Rough figures, taken from calculations and perturbed at random

When the (C_{N} + Al_{B}) complex in h-BN [P63/mmc, hexagonal] is calculated with approximate HSE06, the pairing energy (p-type limit, E_F = E_v, positive means attraction) is 0.59 eV.
We ran approximate HSE06 on the (Si_{Zr} + Sc_{Zr}) complex in monoclinic ZrO2 and found that its pairing energy ((Sc_{Zr}–Si_{Zr})^{×} formed from Sc_{Zr}′ + Si_{Zr}^{•}, positive means attraction) is 0.69 eV.
When vanadium hopping between interstitial positions in 3C-SiC (net charge 0, unpaired electrons: 5) is calculated with approximate r2SCAN (remark: In r2SCAN, at the highest saddle, a mostly filled level lies 0.13 eV above the host's conduction edge, so with that method's gap the defect may not hold this charge there; If the spin changes on the way, to 3 unpaired electrons, the barrier in r2SCAN could be as low as 2.88 eV; If the spin changes on the way, to 3 unpaired electrons, the barrier in HSE06 could be as low as 2.90 eV; If the spin changes on the way, to 1 unpaired electrons, the barrier in r2SCAN in the smaller cell could be as low as 3.09 eV), the migration barrier in all three dimensions is 3.63 eV.
We ran approximate HSE06 on the (Li_{i} + V_{Si}) complex in Si-I (remark: the atom fills the vacancy) and found that its pairing energy (neutral defects, positive means attraction) is 1.21 eV.